Machine-learning estimates, not calculations

Formula; Method; Remark; Separation work [J/m^2]
hexagonal NbB2(0001)/cubic SrO(100) stack; estimated r²SCAN+rVV10; this method failed a lab check: work of separation; 1.18
chalcopyrite CaGeN2(110)/rhombohedral SnSb2Te4(0001) stack; estimated r²SCAN+rVV10; -; 0.39
hexagonal TaB2(10-11)/orthorhombic Nb3B4(001) stack; estimated r²SCAN+rVV10; -; 3.9
I4/mmm Na4OI2(001) on I41/a CaWO4(001); estimated r²SCAN+rVV10; -; 0.27